Crystal & Functional & Remark & Result \\
\hline
Al$_{0.8125}$In$_{0.1875}$P–In$_{0.1875}$Al$_{0.1875}$Ga$_{0.625}$As heterointerface grown on GaAs(001) & ML-HSE06+SOC & this method failed a lab check & conduction band step from In$_{0.1875}$Al$_{0.8125}$P to In$_{0.1875}$Al$_{0.1875}$Ga$_{0.625}$As 0.1 eV \\
GaSb$_{0.8125}$As$_{0.1875}$–zinc telluride heterointerface grown on GaAs(110) & ML-HSE06+SOC & this method failed a lab check & conduction band step from GaAs$_{0.1875}$Sb$_{0.8125}$ to ZnTe 0.4 eV \\
In0.375Ga0.625P/Al0.5Ga0.5As0.0625P0.9375 on Al0.875Ga0.125P(001) & ML-HSE06+SOC & this method failed a lab check & conduction band step from In$_{0.375}$Ga$_{0.625}$P to Al$_{0.5}$Ga$_{0.5}$As$_{0.0625}$P$_{0.9375}$ -0.2 eV \\
In$_{0.1875}$Ga$_{0.8125}$As$_{0.1875}$P$_{0.8125}$–In$_{0.125}$Al$_{0.75}$Ga$_{0.125}$As$_{0.625}$P$_{0.375}$ heterointerface grown on Si$_{0.75}$Ge$_{0.25}$(001) & ML-HSE06+SOC & this method failed a lab check & conduction band step from In$_{0.1875}$Ga$_{0.8125}$As$_{0.1875}$P$_{0.8125}$ to In$_{0.125}$Al$_{0.75}$Ga$_{0.125}$As$_{0.625}$P$_{0.375}$ -0.2 eV \\
Ga$_{0.75}$In$_{0.25}$As–zinc selenide heterointerface grown on AlP(001) & ML-HSE06+SOC & this method failed a lab check & conduction band step from In$_{0.25}$Ga$_{0.75}$As to ZnSe 0.2 eV \\
InSb$_{0.25}$As$_{0.75}$–indium arsenide heterointerface grown on InAs(110) & ML-HSE06+SOC & this method failed a lab check & conduction band step from InAs$_{0.75}$Sb$_{0.25}$ to InAs -0.1 eV \\
In$_{0.25}$Ga$_{0.75}$As$_{0.1875}$Sb$_{0.8125}$–In$_{0.3125}$Ga$_{0.6875}$As$_{0.4375}$Sb$_{0.5625}$ heterointerface grown on GaSb(001) & ML-HSE06+SOC & this method failed a lab check & conduction band step from In$_{0.25}$Ga$_{0.75}$As$_{0.1875}$Sb$_{0.8125}$ to In$_{0.3125}$Ga$_{0.6875}$As$_{0.4375}$Sb$_{0.5625}$ -0.2 eV \\
Ga$_{0.875}$Al$_{0.125}$P–AlP$_{0.8125}$As$_{0.1875}$ heterointerface grown on GaP(001) & ML-HSE06+SOC & this method failed a lab check & conduction band step from Al$_{0.125}$Ga$_{0.875}$P to AlAs$_{0.1875}$P$_{0.8125}$ -0.5 eV \\
Al0.4375Ga0.5625As0.9375Sb0.0625/In0.1875Ga0.8125Sb on In0.375Ga0.625As(001) & ML-HSE06+SOC & this method failed a lab check & conduction band step from Al$_{0.4375}$Ga$_{0.5625}$As$_{0.9375}$Sb$_{0.0625}$ to In$_{0.1875}$Ga$_{0.8125}$Sb 0.0 eV \\
Ga$_{0.25}$Al$_{0.75}$N–Al$_{0.9375}$In$_{0.0625}$N heterointerface grown on AlN(0001) & ML-HSE06+SOC & this method failed a lab check & conduction band step from Al$_{0.75}$Ga$_{0.25}$N to In$_{0.0625}$Al$_{0.9375}$N 0.0 eV \\
In0.5625Ga0.4375As/In0.625Al0.1875Ga0.1875As on ZnS0.5Se0.5(001) & ML-HSE06+SOC & this method failed a lab check & conduction band step from In$_{0.5625}$Ga$_{0.4375}$As to In$_{0.625}$Al$_{0.1875}$Ga$_{0.1875}$As 0.1 eV \\
Al$_{0.9375}$In$_{0.0625}$As–In$_{0.4375}$Ga$_{0.5625}$As$_{0.8125}$P$_{0.1875}$ heterointerface grown on GaAs(110) & ML-HSE06+SOC & this method failed a lab check & conduction band step from In$_{0.0625}$Al$_{0.9375}$As to In$_{0.4375}$Ga$_{0.5625}$As$_{0.8125}$P$_{0.1875}$ -0.3 eV \\